Machine-learning estimates, not calculations

[ML-predicted r2SCAN+rVV10] Mo3B2(201) (P4/mbm)/RuO2(100) (P42/mnm) stack: work of separation W_sep = 3.98 J/m^2
[ML-predicted r2SCAN+rVV10] C2/m NbAs2(20-1) on P63/mmc Ho(10-11): work of separation W_sep = 3.32 J/m^2
[ML-predicted r2SCAN+rVV10] Bi3Se4(0001) (R-3m)/Ti5Te4(110) (I4/m) stack: work of separation W_sep = 0.67 J/m^2
[ML-predicted r2SCAN+rVV10] TiC(100) (Fm-3m)/Ti8C5(01-12) (R-3m) stack: work of separation W_sep = 4.47 J/m^2